ML-r²SCAN+rVV10 predicts that trigonal AgTa7S14 (P-3, No. 147) has an E_form of -1.16 eV atom⁻¹.

ML-r²SCAN+rVV10 gives monoclinic C5H6N4OS (C2/c, No. 15) an E_form of -0.14 eV atom⁻¹.